Ta2Se/h-BN monolayer contact by ML-r²SCAN+rVV10 => unrelaxed W_sep 0.30 J/m²
AuAl2 (111)/ZrSe3 monolayer contact by ML-r²SCAN+rVV10 => unrelaxed W_sep 1.47 J/m²
AuIn2 (111)/MoS2 monolayer contact by ML-r²SCAN+rVV10 => unrelaxed W_sep 0.47 J/m²
TiSe2/MoSSe monolayer (S side down) contact by ML-r²SCAN+rVV10 => unrelaxed W_sep 0.28 J/m²
Ru (11-20)/GaTe monolayer contact by ML-r²SCAN+rVV10 => unrelaxed W_sep 2.28 J/m²
monolayer ZrSe3 on Zn(0001) by ML-r²SCAN+rVV10 => unrelaxed W_sep 0.73 J/m²
Hf (0001)/arsenene monolayer contact by ML-r²SCAN+rVV10 => unrelaxed W_sep 3.54 J/m²
Cu (100)/TiS3 monolayer contact by ML-r²SCAN+rVV10 => unrelaxed W_sep 1.55 J/m²
Sn (101)/WSSe monolayer (Se side down) contact by ML-r²SCAN+rVV10 => unrelaxed W_sep 0.36 J/m²
Bi (0001)/BiOBr monolayer contact by ML-r²SCAN+rVV10 => unrelaxed W_sep 0.27 J/m²
Bi (01-12)/arsenene monolayer contact by ML-r²SCAN+rVV10 => unrelaxed W_sep 0.34 J/m²